{"formula": "Au(111) on TiSi(001) (FeB structure)", "xc": "ML-r2SCAN+rVV10", "remark": "this method failed a lab check", "W_sep [J m-2]": 2.63}
{"formula": "Co(0001) on top of B-terminated Ta2B(001)", "xc": "ML-r2SCAN+rVV10", "remark": "this method failed a lab check", "W_sep [J m-2]": 4.74}
{"formula": "CoAl(110) on top of Ca-terminated CaSnO3(010)", "xc": "ML-r2SCAN+rVV10", "remark": "this method failed a lab check", "W_sep [J m-2]": 1.12}
{"formula": "Tl(0001) on top of KTaO3(110)", "xc": "ML-r2SCAN+rVV10", "remark": "this method failed a lab check", "W_sep [J m-2]": 0.42}